| crystal | space group | functional | vibrational free energy (50 K) [meV/atom] |
|---|---|---|---|
| Sc₃Te₂S₂ | C2/m, no. 12 | ML-r2SCAN | 33 |
| AgHg₂BSe₄ | Pmn2₁, no. 31 | ML-r2SCAN | 28 |
| Sr3CoLaO6 | R-3c | ML-r²SCAN+U | 53 |
| GeV₃O₉ | Cc, no. 9 | ML-r²SCAN+U | 76 |
| Sr₂MgAsP | Cmc2₁, no. 36 | ML-r²SCAN+rVV10 | 30 |
| Sb₅Ge₃ | I4/mcm, no. 140 | ML-r2SCAN | 19 |
| LaAsN₂ | C2/c, no. 15 | ML-r2SCAN | 55 |
| Cs4BeSb2 | R-3m | ML-r²SCAN+rVV10 | 17 |